# Output of a DFT surrogate for possibly hypothetical materials (not first-principles results)

crystal  functional  remark  ΔEf [eV per atom]
glassy silicon yttrium tantalum oxynitride (Si0.75Y0.22Ta0.03O1.712N0.129)  ML-r²SCAN  a learned potential made the glass  -2.94